Estimated by a model fitted to DFT

## beta-Ga2O3 [C2/m], Mo on Ga's site next to Ti on Ga's site
ML-predicted HSE results
binding energy (positive if they attract) (Fermi level at mid-gap): -0.32 eV

## calcium fluoride [#225], Lu–H complex ($\mathrm{Lu_{Ca}}$–$\mathrm{H_{i}}$)
ML-HSE results
remark: shallow levels aren't counted
transition level above valence band (+2/0): 5.3 eV

## m-zirconium dioxide, C–Cl complex ($\mathrm{C_{O}}$–$\mathrm{Cl_{i}}$)
ML-estimated HSE results
remark: shallow levels aren't counted
transition level above valence band (+1/0): 3.22 eV

## zinc-blende AlAs [F-43m], Cl on As's site next to Si on Al's site
ML-predicted HSE results
remark: shallow levels aren't counted
transition level above valence band (+3/+2): 0.64 eV

## La2O3 [P-3m1], Br migration by the interstitial mechanism, hexagonal, charge -1
ML-predicted r²SCAN results
migration barrier: 0.9 eV

## ferroelectric orthorhombic hafnia, F–Mo complex ($\mathrm{F_{O}}$–$\mathrm{Mo_{Hf}}$)
estimated HSE results
binding energy (positive if they attract) (F_O(+1) + Mo_Hf(0) → F_O–Mo_Hf(+1)): 0.01 eV

## bixbyite yttria, B–Na complex ($\mathrm{B_{Y}}$–$\mathrm{Na_{i}}$)
surrogate HSE results
binding energy (positive if they attract) (B_Y(0) + Na_i(+1) → B_Y–Na_i(+1)): 0.72 eV

## w-aluminum nitride, Ge–In complex ($\mathrm{Ge_{Al}}$–$\mathrm{In_{Al}}$)
surrogate HSE results
binding energy (positive if they attract) (Ge_Al(-1) + In_Al(0) → Ge_Al–In_Al(-1)): 0.17 eV

## hafnium orthosilicate [#141], migration of the $\mathrm{As_{O}}$–$\mathrm{V_{O}}$ pair, zircon-type, 1- charge state
ML-r²SCAN results
migration barrier: 4.01 eV

## wurtzite gallium(III) nitride [#186], P–Ti complex ($\mathrm{P_{N}}$–$\mathrm{Ti_{Ga}}$)
estimated HSE results
binding energy (positive if they attract) (P_N(0) + Ti_Ga(+1) → P_N–Ti_Ga(+1)): 0.08 eV

## quartz (silicon dioxide) [#154], As–Na complex ($\mathrm{As_{Si}}$–$\mathrm{Na_{i}}$)
ML-estimated HSE results
remark: shallow levels aren't counted
transition level above valence band (+1/0): 3 eV

## alpha-aluminum oxide, vacancy–Ni complex ($\mathrm{V_{O}}$–$\mathrm{Ni_{i}}$)
ML-predicted HSE results
remark: shallow levels aren't counted
transition level above valence band (+2/+1): 3.36 eV